Estimates, from a fitted model

# ML-estimated melting temperature T_m [K]; ML-estimated volume per atom [Å³]
W₃V₂Ti₃Sr₄O₂₁: 1800, 12.2
CdHg2 (P-3m1): 400, 22
NaClH: 580, 17.9
Fe₃Tb₂As₂H₃O₁₄: 1300, 11.0
EuB₂Se₄: 1100, 22
PbTiSe₃: 1200, 25
NbOs3: 2900, 14.8
CaCl₃: 710, 28